These calculated values have been blurred a little, so none is exact.

The predicted energy barrier for migration within the (1 0 0) plane for H hopping between interstitial positions in monoclinic zirconium dioxide (P2$_{1}$/c, monoclinic, singly positive), using approximate HSE, is 0.7 eV.
Estimated grain-boundary segregation free energy ΔG$_{seg}$ for Ca dissolved in Ti at 500 K (approximate r²SCAN): about -0.08 eV.
For As at a substitutional site next to a F interstitial defect in diamond cubic silicon (Fd$\bar{3}$m), the E$_{bind}$ (Fermi level at the conduction band minimum, positive if bound) at the approximate HSE level of theory is 0.68 eV.
System: substitutional P on the Si site in orthorhombic disilicon dinitride oxide (Cmc2$_{1}$); functional: approximate HSE; metastable (+/0) level relative to the valence band maximum: 5.6 eV.
The valence band offset ΔE$_{v}$ (positive if lower in BN) that approximate r2SCAN+rVV10 with HSE06 band edges assigns to P-3m1 Ho2O2Se(01-11) on F-43m BN(110) (remark: 4f levels left out) is 1.71 eV.
Approximate r²SCAN | the In$_{0.5}$Ga$_{0.5}$P/GaAs(001) interface | valence band offset ΔE$_{v}$ (positive if lower in GaAs) | about -0.3 eV
Approximate HSE | substitutional Fe on the Ga site next to substitutional Sc on the Ga site in wurtzite gallium nitride | E$_{bind}$ (neutral defects, positive if bound) | -0.11 eV
For the E$_{bind}$ (neutral defects, positive if bound) of substitutional Ti on the Hf site next to the O vacancy in tetragonal hafnium silicate (I4$_{1}$/amd), approximate HSE yields about 0.2 eV.
Approximate r²SCAN predicts the E(d = 4.47 Å) − E(nearest pair) for q = -1 (lowest found) for substitutional Be on the Ga site next to substitutional In on the Ga site in β-gallium(III) oxide to be 0.08 eV.
